Estimates, from a fitted model

# ML-estimated transverse speed of sound [km/s]; ML-estimated Debye temperature [K]
Ca₀.₉₂Y₀.₀₈: 2.31 225
YNi₀.₉₆Co₀.₀₄Sb: 2.84 342
Ba1 Bi1 O1 Se1: 1.81 185
Mg2Ge0.26Si0.74: 4.55 545
Al1 C2 Ce3: 2.57 280
Ag₂S₀.₉₇Se₀.₀₃: 1.15 149
cubic La₂C₂.₈₇₂₄Se₀.₀₅₈₆ [I4̄3d, no. 220]: 2.75 345
Ru1 Sb1 Zr1: 2.61 277
C6 Y1: 5.5 546
Te3 Ti1 V1: 2.03 216
TiRuSb: 2.55 298
H12 O11 Ta2: 2.24 344
Ba₀.₉₂Ni₄Sb₅.₃₅Sn₆.₆₅: 2.39 265
Si0.96Ga0.04C1.017B0.015: 7.3 1028
Cu1 Lu1 O1 Se1: 2.15 256
As2 K2 Si1: 1.88 202
ZrMoCo: 2.50 316
Ga2 V1: 3.30 409
cubic Bi1 Li1 Te2 [Fm3̄m, no. 225]: 1.59 176
Ba0.42Ni4Sb1.53Sn10.47: 2.25 251
ordered InSe₀.₅S₀.₅: 1.81 188
Lu1 Os4 P12: 3.58 488
N3 V2: 4.78 676
Ba₀.₉₂Ni₄Sb₁₀.₅₄Sn₁.₄₆: 2.40 253